# ML estimates

ML-r2SCAN run on Be1 N2 Sr2 (I4/mmm, No. 139), (N_Sr + Sr_N) defect complex, charge: 0 finished: energy cost of swapping two nearby atoms = 8.15 eV
ML-r2SCAN run on Th3AsN3 (P42/mnm), Th and As on each other's sites, charge: 0 finished: energy cost of swapping two nearby atoms = 8.28 eV
ML-r2SCAN run on LuSc5N6 (C2/m), Sc and Lu on each other's sites, charge: 0 finished: energy cost of swapping two nearby atoms = 0.00 eV
ML-r2SCAN run on Au4 Cu4 Mn2 V1 Zn4 (Fm-3m, No. 225), one manganese and one vanadium atom with their lattice sites swapped, charge: 0 finished: energy cost of swapping two nearby atoms = -0.14 eV